Estimates, from a fitted model

ML-estimated thermal conductivity λ [W m⁻¹ K⁻¹]:
BaMg$_5$Sb$_4$ | 2.23
ScGeTe3 | 1.54
Eu$_{0.84}$Ca$_{0.16}$O | 2.18
Ga0.3Sb1.7Se0.3 | 1.28
Cd$_{0.4}$Mn$_{0.6}$Te (F-43m, #216) | 1.82
Sr$_4$ZnBr$_4$O$_3$ | 1.27
Si6S | 10.7
Er$_2$MgO$_4$ (Fd-3m, #227) | 5.2
PdFeSb | 11.0
KGaTe$_2$ (I4/mcm, #140) | 1.21
LaTm$_3$O$_6$ | 3.29
K$_3$Er$_2$I$_6$Cl$_3$ | 0.55
Ge$_{0.69}$Sn$_{0.31}$Te | 1.07
MoSr4PO | 1.05
Ca$_4$LaBi$_3$O$_{10}$ | 1.21
RbCrTe$_2$ | 1.57